a-ZrO2–WZr interface by ML-r²SCAN (remark: a learned potential made the glass; this method failed a lab check) => effective work function (EWF) 3.7 eV
a-HfO2–crystalline Ta3Zn interface by ML-r²SCAN (remark: a learned potential made the glass; this method failed a lab check) => effective work function (EWF) 3.7 eV
a-ZrO2–Ba3Ni interface, with 4.5 interfacial O atoms per nm² by ML-r²SCAN (remark: a learned potential made the glass; this method failed a lab check) => effective work function (EWF) 3.4 eV
a-Al2O3–crystalline Nb3Ir interface, with 2 interfacial O atoms per nm² by ML-r²SCAN (remark: a learned potential made the glass; this method failed a lab check) => effective work function (EWF) 4.1 eV
a-SiO2–crystalline NbRu interface by ML-r²SCAN (remark: a learned potential made the glass; this method failed a lab check) => effective work function (EWF) 4.2 eV
Al3Ga on amorphous HfSiO4 by ML-r²SCAN (remark: a learned potential made the glass; this method failed a lab check) => effective work function (EWF) 4.0 eV
a-SiO2–Zr3Co interface by ML-r²SCAN (remark: a learned potential made the glass; this method failed a lab check) => effective work function (EWF) 3.6 eV
a-HfO2–NiZr interface by ML-r²SCAN (remark: a learned potential made the glass; this method failed a lab check) => effective work function (EWF) 3.6 eV